Crystal	Space group	Functional	Formation energy [eV per atom]
NaRbGaBi	Imm2	ML-r²SCAN+rVV10	-0.34
glaserite-type K3TmV2O8	-	ML-r2SCAN	-2.81